| Crystal | Theory | Remark | Separation work [J/m²] |
|---|---|---|---|
| W (110)–Ga2O3 (010) (β-gallia type) interface | ML-r²SCAN+rVV10 | this method failed a lab check | 3.05 |
| Au (001)–X1 oxyorthosilicate-structured La2SiO5 (−101) interface | ML-r²SCAN+rVV10 | this method failed a lab check | 0.80 |
| Mo(110) on Ti-ended Ti2AlC(0001) (211 MAX structure) | ML-r²SCAN+rVV10 | this method failed a lab check | 5.19 |
| RuAl (110)–N-terminated ε-Fe2N-structured Ta2N (0001) interface | ML-r²SCAN+rVV10 | this method failed a lab check | 2.88 |